# Machine-learning estimates for materials that may not exist

We ran ML-HSE06 hybrid DFT on Gd3 Hf1 N1 O5 (#36) and found that its estimated band gap is 4.0 eV. When Bi1 K2 La1 S5 Sn1 (#9) is calculated with ML-r²SCAN+rVV10, the hole mass is 1.0 m_e.